Approximate values from a learned model for real and hypothetical materials (not calculations).

Within ML-r²SCAN, Mg₉Ag₂Sn₅Pd₆Au₃ (P2₁/m, monoclinic) is found to have a ħω of the lowest plasmon of 12 eV. ScZrTi (I4/mmm) was studied in ML-r²SCAN, where its density equals 4.7 g/cc.